# Predictions of a model fitted to DFT for real and hypothetical materials

Calculations on a-Si0.89Zn0.11O0.6N0.86 with ML-r2SCAN+rVV10 (remark: a learned potential made the glass) yield a Young's modulus of elasticity of 170 GPa.